Properties predicted by machine learning for materials that may not exist.

MoN/F-terminated diamond(001) contact
functional: ML-r2SCAN with HSE06 band edges
remark: this method failed a lab check
n-type barrier height: 1.1 eV

RhTe2 on diamond(111)
functional: ML-r2SCAN with HSE06 band edges
remark: this method failed a lab check
n-type barrier height: 4.0 eV

ScNi2Ga/Ge(110) contact
functional: ML-r2SCAN with HSE06 band edges
remark: this method failed a lab check
n-type barrier height: 0.4 eV

ZrGa2/Ga2AsP(110) contact
functional: ML-r2SCAN with HSE06 band edges
remark: this method failed a lab check
n-type barrier height: 0.9 eV

LaH2 on Si(001)
functional: ML-r2SCAN with HSE06 band edges
remark: this method failed a lab check
n-type barrier height: 0.1 eV

Hf3Rh5/6H-SiC(000-1) contact
functional: ML-r2SCAN with HSE06 band edges
remark: this method failed a lab check
n-type barrier height: 1.1 eV

Nb4N5/F-terminated diamond(110) contact
functional: ML-r2SCAN with HSE06 band edges
remark: this method failed a lab check
n-type barrier height: 0.8 eV

HfOs/InAlAs2(001) contact
functional: ML-r2SCAN with HSE06 band edges
remark: this method failed a lab check
n-type barrier height: 0.5 eV